Crystal & Space group & Case & Functional & Remark & Result \\
\hline
melt-quenched amorphous Al$_{0.64}$Y$_{0.36}$O$_{1.29}$N$_{0.14}$ & - & - & ML-r²SCAN with HSE06's shift & a learned potential made the glass; this method failed a lab check & estimated Tauc gap energy E$_T$ 4.88 eV \\
BL Sb$_2$S$_3$ & - & - & ML-r²SCAN+rVV10 & this method failed a lab check & reversible work of separation per unit interface area 0.291 J/m² \\
hexagonal titanium (Ti) & P6$_3$/mmc & dilute Fe solute & ML-DFT-r2SCAN & - & ΔH$_{sol}$ (elemental solute reference) 0.63 eV \\
triclinic C$_{30}$Na$_{24}$CoN$_8$O$_{10}$ & P$\bar{1}$ & - & ML-DFT-HSE06 & - & estimated VBM–CBM gap 2.80 eV \\
monoclinic calcium gadolinium platinum oxide CaGd$_2$PtO$_6$ & P2$_1$/c & - & ML-DFT-r2SCAN & - & compression modulus 153 GPa \\
cubic CaF$_2$ (111) contacted by hexagonal ZrNi$_3$ (10$\bar{1}$0), lattice match 3 & - & - & ML-r²SCAN+rVV10 with HSE06 band edges & this method failed a lab check & Schottky barrier height for electrons 2.75 eV \\
Zr33TaSi4Os7N35 & I-43m & (110) surface & ML-DFT-r2SCAN & - & work function φ 3.47 eV \\
tetragonal Sr$_2$Ca$_8$Mg intermetallic & P4/mmm & - & ML-DFT-r2SCAN & - & heat of formation 0.04 eV per atom \\